# Output of a DFT surrogate for known or invented materials

| Formula | Space group | Functional | ε″ (interband, 0.5 eV) |
|---|---|---|---|
| TaMnFeSc | F-43m | ML-r2SCAN | 54 |
| Y2NbGa3Cu2 | Cmcm | ML-r2SCAN | 54 |
| Ba2MgSn8 | P4/mmm | ML-r2SCAN | 130 |
| Y2Pt4GaAl | P-3m1 | ML-r2SCAN | 77 |
| Sr2Pd3Ge | R-3m | ML-r2SCAN | 59 |
| MnVPd5Pt5Au4 | P4mm | ML-r2SCAN | 124 |
| Y3PtGa10 | Pmmm | ML-r2SCAN | 45.1 |
| LaFePtSi2 | I-4m2 | ML-r2SCAN | 51 |
| CrTa5N3 | Cm | ML-r2SCAN+rVV10 | 55 |
| YTmSc8Ag10 | P42/mmc | ML-r2SCAN | 65 |
| CuZnTe4 | I213 | ML-r2SCAN | 60 |
| Zr2HfC3 | P-3m1 | ML-r2SCAN | 34.2 |
| Sc4Pt2Ru | I-42d | ML-r2SCAN | 52 |
| CaSc3Se4 | Cmmm | ML-r2SCAN | 15.7 |
| Ca2YMg2Mn2Si4 | Immm | ML-r2SCAN | 18.3 |
| ordered Ca0.8Sr0.2Co | P4/mmm | ML-r2SCAN | 32.2 |
| ordered Mg0.75Zn0.25Cu2 | P3m1 | ML-r2SCAN | 139 |
| Mg2InAl3 | R-3m | ML-r2SCAN | 133 |
| Ca2Ga2Al | C2/m | ML-r2SCAN | 30.0 |
| ScWSi | Pnma | ML-r2SCAN | 35.3 |
| Y8Al5As | I-4 | ML-r2SCAN | 50 |
| Pd2CoRh3 | Cmmm | ML-r2SCAN | 142 |
| Mg3InCo2 | P4/mmm | ML-r2SCAN | 56 |
| LaAl4Zn4 | F-43m | ML-r2SCAN | 115 |
| LuAg6Ge2 | P4/mmm | ML-r2SCAN | 67 |
| V2W2Os | I4/mmm | ML-r2SCAN | 73 |
| YTi2Ir9 | P4/mmm | ML-r2SCAN | 74 |
| BaFeCoSi2 | I-4m2 | ML-r2SCAN | 27.0 |
| Ca4Si11GeRh6W4 | P2 | ML-r2SCAN | 40.8 |
| Y4Mg3Sn | P4/mmm | ML-r2SCAN | 37.7 |
| Sr5ZrGe2Sb7 | C2 | ML-r2SCAN+rVV10 | 10.2 |
| Ba3ZnAl4 | Pmmn | ML-r2SCAN | 22.2 |